ML estimates for possibly hypothetical materials (not first-principles results)

When K(110) on top of BaSO4(100) (baryte structure) is calculated with ML-r2SCAN+rVV10 with HSE06 band edges, the n-type SBH is 1.65 eV.
We ran ML-r2SCAN+rVV10 with HSE06 band edges on Ag(001) on top of K-terminated KMgF3(001) (cubic perovskite structure) and found that its n-type SBH is 5.30 eV.
We ran ML-r2SCAN+rVV10 with HSE06 band edges on K(110) on top of SnO2(101) (rutile structure) and found that its n-type SBH is -0.54 eV.
We ran ML-r2SCAN+rVV10 with HSE06 band edges on CuZn(110) on top of MgGa2O4(001) (spinel structure) and found that its n-type SBH is 1.69 eV.
When Fe(110) on top of ZnO(10−10) (wurtzite structure) is calculated with ML-r2SCAN+rVV10 with HSE06 band edges, the n-type SBH is -0.05 eV.
We ran ML-r2SCAN+rVV10 with HSE06 band edges on Hf(0001) on top of Sr2TiO4(001) (K2NiF4 structure) and found that its n-type SBH is -0.28 eV.
We ran ML-r2SCAN+rVV10 with HSE06 band edges on Pt(001) on La2SiO5(100) (X1 oxyorthosilicate structure) and found that its n-type SBH is 3.54 eV.
When TiAl(101) on top of Al2SiO5(001) (andalusite structure) is calculated with ML-r2SCAN+rVV10 with HSE06 band edges, the n-type SBH is 2.97 eV.
We ran ML-r2SCAN+rVV10 with HSE06 band edges on K(110) on ZrSiO4(100) (zircon structure) and found that its n-type SBH is 0.98 eV.
We ran ML-r2SCAN+rVV10 with HSE06 band edges on Ni(111) on top of LaGaO3(120) (orthorhombic perovskite structure) and found that its n-type SBH is 2.49 eV.
We ran ML-r2SCAN+rVV10 with HSE06 band edges on Tl(0001) on top of Si-terminated La2SiO5(010) (X1 oxyorthosilicate structure) and found that its n-type SBH is 2.01 eV.
When Ti(0001) on top of Hf-terminated SrHfO3(010) (orthorhombic perovskite structure) is calculated with ML-r2SCAN+rVV10 with HSE06 band edges, the n-type SBH is 1.45 eV.
We ran ML-r2SCAN+rVV10 with HSE06 band edges on Ga(010) on top of LiTaO3(11−20) (lithium niobate structure) and found that its n-type SBH is 1.05 eV.
We ran ML-r2SCAN+rVV10 with HSE06 band edges on Cu(001) on top of SrHfO3(001) (orthorhombic perovskite structure) and found that its n-type SBH is 2.01 eV.
We ran ML-r2SCAN+rVV10 with HSE06 band edges on Pt(001) on top of LiNbO3(11−20) (lithium niobate structure) and found that its n-type SBH is 1.50 eV.
When Ga(010) on top of V2O5(001) (shcherbinaite structure) is calculated with ML-r2SCAN+rVV10 with HSE06 band edges, the n-type SBH is 0.37 eV.